Estimates, from a fitted model

# ML-estimated bulk modulus [GPa]; ML-estimated Debye temperature θ_D [K]; ML-estimated average atomic volume [Å³]
Sr2Gd0.08Eu0.92NbO6 (P21/c): 130, 407, 14.3
Sm0.8Ho0.2CoO2.982: 190, 486, 10.7
EuC5.97P0.03O10 (Pc): 25, 283, 14.7
cubic perovskite RbSrF<sub>3</sub>: 43, 296, 20
Be(AlH<sub>4</sub>)<sub>2</sub>: 14, 466, 11.7
CeW2O8 (Pbca): 57, 287, 15.7
Gd<sub>3</sub>LuAgRhO<sub>8</sub>: 150, 338, 13.4
Cd2Ge: 59, 231, 23
W<sub>0.99</sub>Te<sub>0.01</sub>O<sub>2</sub>: 260, 452, 11.0
Ag5Bi8: 50, 119, 26
SrTe<sub>7</sub>Zr<sub>3</sub>: 37, 188, 30
Gd<sub>0.1</sub>Y<sub>0.9</sub> intermetallic: 41, 222, 33
As<sub>7.84</sub>Ba<sub>0.92</sub>Ge<sub>4.16</sub>Ni<sub>4</sub> (No. 204): 90, 313, 18.8
Cs<sub>4</sub>NiBr<sub>6</sub> (cesium nickel bromide): 13, 115, 39
Sr<sub>2</sub>AlRuO<sub>6</sub> (strontium aluminum ruthenium oxide) (No. 225): 170, 534, 11.6
BaNa<sub>4</sub>Pd<sub>2</sub>PbS<sub>7</sub>: 38, 242, 23
Mn<sub>6</sub>Ge<sub>9</sub>N<sub>16</sub>: 170, 544, 12.0
Sr3In2Si5Ag2O17: 100, 425, 13.4
HfS<sub>0.8</sub>O<sub>1.2</sub>: 170, 379, 14.4
Si<sub>3</sub>Fe<sub>7</sub> (No. 186): 190, 549, 11.1
P<sub>7</sub>Ru<sub>3</sub>: 190, 632, 14.6
NiB4: 230, 891, 7.4
Cr2.34Cu0.26Pt: 200, 379, 13.4
B<sub>0.67</sub>C<sub>0.4</sub>N<sub>0.6</sub>: 360, 1710, 6.2
CuNiSe<sub>2</sub> (copper nickel selenide): 77, 239, 17.9
Ce2Fe2O7: 180, 467, 12.1
Rb<sub>2</sub>Ce(VO<sub>4</sub>)<sub>2</sub>: 45, 292, 17.4
Lu<sub>2</sub>CaFe<sub>2</sub>O<sub>7</sub> (lutetium calcium iron oxide) (No. 139): 170, 442, 11.7
ScS0.96O0.04: 110, 466, 17.1
KInO<sub>2</sub> (potassium indium oxide): 100, 415, 14.3
YAgGe (yttrium silver germanide): 90, 336, 20
Tb<sub>2</sub>W<sub>3</sub>O<sub>12</sub> (terbium tungsten oxide): 76, 301, 14.3